compound, symmetry, system, theory, surface formation energy [J m⁻²]
ScHf₂TaO₈, I-42m, (102)-oriented surface, ML-DFT-PBEsol, 1.29
Cu₂MgSnS₄, Pm, (10-1)-oriented surface, ML-r²SCAN+rVV10, 0.55
Y3P2Te, P-3m1, (0001) surface, ML-DFT-r2SCAN, 1.06
Sc2V2Ge2N, I4/mmm, (105) surface, ML-DFT-r2SCAN, 1.70
VZn₂, P-62c, (0001)-oriented surface, ML-r²SCAN+rVV10, 1.78
ZrCr₇, P4/mmm, (100)-oriented surface, ML-DFT-r2SCAN, 2.03
Pb₅O₆, R3c, (02-21)-oriented surface, ML-DFT-r2SCAN, 0.35
Ra₂AgSbO₆, P2₁/m, (12-1)-oriented surface, ML-DFT-r2SCAN, 0.72
Hf₁₀MnSb₅, I422, (211)-oriented surface, ML-DFT-r2SCAN, 1.54
TiCoB, P-62m, (20-21)-oriented surface, ML-DFT-r2SCAN, 3.14
ordered Ba₀.₅Ca₀.₅Pd₂Si₂, P4/mmm, (001)-oriented surface, ML-DFT-r2SCAN, 0.84
ScTh₄Te₈, C2/m, (111)-oriented surface, ML-DFT-r2SCAN, 0.40
MoCoB, Pnma, (013)-oriented surface, ML-DFT-r2SCAN, 3.52
CaSc₅Ni₆, Cmmm, (131)-oriented surface, ML-DFT-r2SCAN, 1.29
SrZrPd2, P4/mmm, (105) surface, ML-DFT-r2SCAN, 0.98
Pd₃Ga₁₃, Amm2, (031)-oriented surface, ML-DFT-r2SCAN, 0.67
RbSb, P2₁/c, (001)-oriented surface, ML-DFT-r2SCAN, 0.15
GaBi3O6, R3, (0001) surface, ML-r²SCAN+rVV10, 0.45
LuNiGe₂, Immm, (100)-oriented surface, ML-DFT-r2SCAN, 1.35
Ti9N, R-3m, (01-12) surface, ML-DFT-r2SCAN, 2.09
SrFe2(P2O7)2, P-1, (001) surface, ML-r²SCAN+U, 0.77
Ca₂CdSeTe₂, Cm, (100)-oriented surface, ML-DFT-r2SCAN, 0.36
Sr₂Bi₁₂Te₂₁, R-3, (0001)-oriented surface, ML-r²SCAN+rVV10, 0.17
HfCuZn, Immm, (301)-oriented surface, ML-DFT-r2SCAN, 1.89